# Neural-network predictions (not calculations)

With ML-HSE06, we obtain for HSc(ClO3)4 (space group P-1) an estimated bandgap of 6.07 eV.